Estimated by a model fitted to DFT

1. diamond cubic Si (space group Fd-3m), Se substituting for Si and an interstitial Co atom on neighbouring sites: ML-predicted HSE06 (remark: shallow levels aren't counted) CBM-referenced depth of ε(+1/0) 0.12 eV
2. 3C-SiC, interstitial Cl beside Ti in place of one C atom: ML-HSE06 binding energy (positive if they attract) (Ti_C(0) + Cl_i(+1) → Ti_C–Cl_i(+1)) 0.89 eV
3. 2H-AlN, nearest-neighbor pair of a V_Al vacancy and substitutional Ag on the Al sublattice: ML-estimated HSE06 (remark: shallow levels aren't counted) CBM-referenced depth of ε(0/-1) 3.78 eV
4. wurtzite GaN, vacancy left by a missing N atom adjacent to the Be_i defect: ML-HSE06 (remark: shallow levels aren't counted) +3/+1 charge-state transition energy above the VBM 1.56 eV
5. β-Ga2O3, interstitial Sb atoms in charge state -1: ML-estimated r2SCAN energy barrier for diffusion (excluding formation) 0.62 eV
6. litharge-type SnO, substitutional In on the Sn site paired with Na substituting for Sn at nearest-neighbour distance: ML-estimated HSE06 equilibrium binding energy at the conduction band's bottom -0.25 eV
7. rhombohedral LaAlO3, As on La's site next to K on Al's site: ML-HSE06 (remark: shallow levels aren't counted) position of the 0/-2 level above the VBM 2.79 eV
8. 2H-MoS2, complex of B replacing a Mo atom and O substituting for S: surrogate HSE06 (remark: shallow levels aren't counted) (0/-1) level measured from the valence band maximum 0.25 eV